Rough figures, taken from calculations and perturbed at random.

In the approximate hybrid DFT (HSE06) description of the P-Si pair (PSi–SiN) in beta-silicon nitride (remark: P_Si–Si_N(+2) can rearrange into a lower defect; the host may rearrange around P_Si–Si_N(+2); P_Si–Si_N can rearrange into a lower defect), the binding energy (positive if they attract) (Fermi level at the valence band's top) is 0.32 eV.
System: N on O's site next to Zr on La's site in hexagonal La2O3 (P-3m1); functional: approximate hybrid DFT (HSE06); metastable transition level below conduction band (+3/+2): about 3.15 eV.
If you need the segregation energy (from the interior of AlN) for As substituting for N at the AlN/GaN(0001) heterointerface (2.85×10¹⁴ per cm²), approximate DFT (r2SCAN) gives -1.60 eV.
When P in place of N at the interface of In0.25Ga0.75N on GaN(0001) (0.71×10¹⁴ per cm²) is treated with approximate DFT (r2SCAN), the segregation energy (from the interior of GaN) is -0.46 eV.
Estimated valence offset (film less substrate) for I-42d ZnGeAs2(101) on P63mc BeO(10-10) (approximate r2SCAN+rVV10 with HSE06 band edges): 4.00 eV.
This section concerns vacancy-mediated vanadium diffusion on the Rh sublattice in fcc rhodium, whose migration barrier (in all three dimensions) in approximate DFT (r2SCAN) is about 1.66 eV.
In the approximate DFT (r2SCAN) description of substitutional C on Ge or Si sites at the Si0.75Ge0.25/Si(110) interface (0.6×10¹⁴ per cm²) (remark: the alloy is an ordered stand-in), the shift of the band offsets (Si0.75Ge0.25 less Si) is about 0.0 eV.
For the interface of AlN on GaN(0001), the valence band offset (AlN less GaN) at the approximate DFT (r2SCAN) level of theory is -0.55 eV.
Result for Pt_i migration in ordered ferroelectric Hf0.5Zr0.5O2 (q = 0), approximate hybrid DFT (HSE06) level, migration barrier (along [1 0 0]): 1.03 eV.
In the case of the aluminum dopant replacing silicon at site 1 of atomic plane 3 (coordinated by 4 Si) at the interface between silicon and amorphous Ti0.50Si0.50, sample 11, the shift of the electron barrier from approximate HSE06 (Ansatz, unrelaxed) is 0.48 eV.
The approximate hybrid DFT (HSE06) value of the binding energy (positive if they attract) (between neutral defects) for the In-vacancy pair (InGa–VGa) in zinc-blende gallium arsenide (remark: In_Ga–v_Ga can rearrange into a lower defect; v_Ga can rearrange into a lower defect) is -0.34 eV.
The entry for Zn replacing Al, Ga or In at the interface of In0.5Al0.5As grown on (001) In0.5Ga0.5As (0.72×10¹⁴ per cm²) records the approximate DFT (r2SCAN) segregation energy (from the interior of In0.5Ga0.5As) as about 0.09 eV.
In approximate hybrid DFT (HSE06), the binding energy (positive if they attract) (Hf_Al(+1) + Hf_Al(+1) + 2 e⁻ → Hf_Al–Hf_Al(0)) associated with the Hf-Hf pair (HfAl–HfAl) in rhombohedral lanthanum aluminate (remark: the host may rearrange around Hf_Al–Hf_Al(0)) is 0.61 eV.
Approximate DFT (r2SCAN) | Zn in place of Ge or Si at the interface of Si0.75Ge0.25 on Si(110) (1.19×10¹⁴ per cm²) (remark: the alloy is an ordered stand-in) | segregation energy (from the interior of Si0.75Ge0.25) | about 0.1 eV
For the transition level above valence band (-1/-3) for Al on Ti's site next to Mg on Ti's site in tetragonal SrTiO3 (I4/mcm) (remark: sensitive to the host's soft mode; the perfect host can distort, which the reference lacks), the approximate DFT (r2SCAN) value is 0.31 eV.
Going by approximate hybrid DFT (HSE06), the transition level above valence band (+1/0) for the Mg-Zr pair (MgIn–ZrIn) in bixbyite indium oxide should be 0.9 eV.
Modelling a film of FeZn on Al2O3 (remark: a learned potential made the glass) with approximate DFT (r2SCAN), one finds that the unrelaxed work of separation is about 1.50 J/m².
